Crystal, Symmetry, Case, Theory, Result
Ca2MgF6 (calcium magnesium fluoride), "P42/mnm, No. 136", -, ML-r2SCAN+U and HSE06, total (electronic + ionic) dielectric constant 6.08
Ba2ZrO4(001) [I4/mmm] with a BiFeO3(11-20) [R3c] overlayer, -, -, ML-r2SCAN+rVV10 with HSE06 band edges, valence band offset of BiFeO3 with respect to Ba2ZrO4 0.02 eV
CaPa2B2O8, "P2221, No. 17", -, ML-HSE06, predicted electronic band gap 1.81 eV
AgGaHfS4 (silver gallium hafnium sulfide), "Imma, No. 74", (110) face, ML-r2SCAN+rVV10, ionization potential (IP) 5.91 eV